# ML estimates

Ba2Ta2O7 (Fd-3m, no. 227), interstitial hydrogen by an ML model of the study of a defect (r2SCAN, against HSE06's band edges) (remark: further charges may be stable) => defect's formation energy in mid-gap, under the growth that favours it -0.03 eV
amorphous Si58Nb24Zr18 oxynitride with 20% N by ML-r2SCAN+rVV10 (remark: a learned potential made the glass) => Young's modulus 96 GPa
B1 AlN, silicon-on-aluminum substitution by ML-HSE06 (remark: further charges may be stable) => transition level above valence band (+1/0) 5.37 eV
LaRu2Ga2B (P4/mmm, no. 123) by ML-r²SCAN => shear modulus 99 GPa